# Neural-network predictions for possibly hypothetical materials

## RbCr(C2O4)2·2H2O (C2/m)
ML-hybrid DFT (HSE06) results
high-frequency relative permittivity: 2.38

## Ba2NpO2N2 (I4/mmm)
ML-hybrid DFT (HSE06) results
high-frequency relative permittivity: 6.19

## MnHf15O32 (P1)
ML-r2SCANh results
high-frequency relative permittivity: 4.60

## NdNbO4 (C2/c)
ML-hybrid DFT (HSE06) results
high-frequency relative permittivity: 4.20

## LiVP2Se6 (C2)
ML-r2SCAN and r2SCAN+rVV10 results
high-frequency relative permittivity: 7.93

## RbSi2O4(OH)·H2O (Fdd2)
ML-hybrid DFT (HSE06) results
high-frequency relative permittivity: 2.22

## Sr2ScSbO6 (I4/m)
ML-DFT (r2SCAN) results
r2SCAN-calculated ε_inf: 3.89

## TlHgPS4 (P-1)
ML-DFT (r2SCAN) results
r2SCAN-calculated ε_inf: 5.99

## AgScTe2 (P-3m1)
ML-hybrid DFT (HSE06) results
high-frequency relative permittivity: 11.8

## Sr9SnBi6S19 (Fmm2)
ML-r2SCAN and r2SCAN+rVV10 results
high-frequency relative permittivity: 8.3

## Lu2WO6 (I-42m)
ML-DFT (r2SCAN) results
high-frequency relative permittivity: 3.87

## AuGaTeS (I2_12_12_1)
ML-hybrid DFT (HSE06) results
high-frequency relative permittivity: 7.67

## MnGeCl6 (C2)
ML-hybrid DFT (HSE06) results
high-frequency relative permittivity: 3.33

## MgBeSe2 (I-42d)
ML-DFT (r2SCAN) results
r2SCAN-calculated ε_inf: 4.97

## Ni3Al2Ge3O12 (Ia-3d)
ML-DFT (r2SCAN) results
high-frequency relative permittivity: 3.84

## Al2InGaTe6 (P2_1)
ML-DFT (r2SCAN) results
r2SCAN-calculated ε_inf: 7.82

## AlSBr (P2_13)
ML-DFT (r2SCAN) results
high-frequency relative permittivity: 3.35

## Mg3Te4O10Cl2 (C2/m)
ML-r2SCAN+U and HSE06 results
high-frequency relative permittivity: 3.60

## Li2CaGa2GeS7 (C2/m)
ML-hybrid DFT (HSE06) results
high-frequency relative permittivity: 4.63

## Cs2Co2SiTeSe9 (Cm)
ML-hybrid DFT (HSE06) results
high-frequency relative permittivity: 6.74

## MgCd16Ni2Hg15O36 (P2_1)
ML-hybrid DFT (HSE06) results
high-frequency relative permittivity: 4.88

## V2O5 (P2_12_12_1)
ML-hybrid DFT (HSE06) results
high-frequency relative permittivity: 4.78

## Lu2W2O9 (Cmce)
ML-DFT (r2SCAN) results
high-frequency relative permittivity: 3.35

## TlMg7Be8S16 (P-4)
ML-DFT (r2SCAN) results
high-frequency relative permittivity: 5.15